ML estimates.

| compound | space group | theory | elastic constant (C12) [GPa] |
|---|---|---|---|
| C$_3$H$_3$O$_3$N$_3$ | C2/c, no. 15 | ML-r²SCAN+rVV10 | 14 |
| KCuMgS$_2$ | P2/c, no. 13 | ML-r²SCAN+rVV10 | 20 |